Crystal & Symmetry & Method & Predicted band-gap energy [eV] \\
\hline
Ir2 Sb2 Sn1 & P6$_{3}$/mmc & ML-r2SCAN & 0.00 \\